Calculated results with some random noise added

1. HfO2 [Pca21], C–Zr complex (C_O–Zr_Hf): approximate HSE (3+/+) level relative to the valence band maximum 2.87 eV